Properties predicted by machine learning (not simulated directly)

With ML-r2SCAN+rVV10, we obtain for Ag2CuP (P-1) a Drude plasma energy ħΩ_p of 2.79 eV.
Calculations on C4Tc5Ti (P-62m) with ML-r2SCAN yield a Drude plasma energy ħΩ_p of 3.82 eV.
Calculations on CaAu10Zn2 (Fmmm) with ML-r2SCAN yield a Drude plasma energy ħΩ_p of 5.40 eV.
With ML-r2SCAN, we obtain for Co6FeNi (Pnc2) a Drude plasma energy ħΩ_p of 6.41 eV.